Predictions of a model fitted to DFT for known or invented materials.

When monoclinic B2Lu2MoNa2O10 (001) (P2_1/c, #14) is calculated with ML-r²SCAN, the surface energy per unit area is 0.68 J/m².